an ML model of the study of adsorption in HSE06 (starting from r2SCAN's structures) gives the (112) surface of HfPdAs in I4/mmm an adsorption energy of N by HSE06 of -0.4 eV.

ML-r2SCAN predicts that Ba5ZnGe in P4/mmm has a bulk modulus of 16 GPa.

ML-r2SCAN predicts that NaPtAsSeS in P21 (at 300 K) has an isotopically pure lattice thermal conductivity of 1.6 W/(m K).

ML-r2SCAN+rVV10 gives RbBaSnSF3 in P-1 an estimated band gap of 2.7 eV.

ML-r2SCAN+rVV10 predicts that Y9V4GaBiSe3 in P-1 has a bulk modulus of 67 GPa.

ML-r2SCAN gives Sr3Nb2Ge4 in C2/m an estimated band gap of 0.0 eV.

ML-HSE06 predicts that the (01-15) surface of AgFeO2 in R-3m (from the bulk band edges) has an ionization potential of 5.6 eV.

ML-r2SCAN gives amorphous 68.4MgO·25La2O3·6.6Ta2O5 (remark: a learned potential made the glass) a formation energy of -3.1 eV/atom.

ML-r2SCAN+rVV10 predicts that CaCu5Ni6Sn2 in P2 has an estimated band gap of 0.0 eV.

ML-r2SCAN predicts that amorphous (PbO)0.9(SiO2)0.1 (remark: a learned potential made the glass) has a static dielectric constant of 19.

ML-r2SCAN+U gives MnTlBrCl2 in Pm-3m a hole mass of 1.8 m_e.

ML-r2SCAN gives the (111) surface of Mg2IrSn in F-43m an adsorption energy of H2O by r2SCAN of -0.8 eV.

ML-r2SCAN predicts that ordered Mg0.75Zn0.25O in P2_1/c has a formation energy of -2.6 eV per atom.

ML-r2SCAN gives amorphous Co48Fe36Te16 (remark: a learned potential made the glass; the modulus is about 15% above a fully relaxed glass's) a Young's modulus of 100 GPa.

ML-r2SCAN predicts that SrBe12VAs2Pd2 in P4/mmm has a formation energy of -0.3 eV per atom.

an ML model of a dielectric-dependent hybrid + spin-orbit coupling predicts that the β-Al1.5In0.25Ga0.25O3–β-AlGaO3 heterointerface on β-Al0.75Ga1.25O3(010) (remark: this method failed a lab check) has a hole barrier from the first layer into the second of -0.2 eV.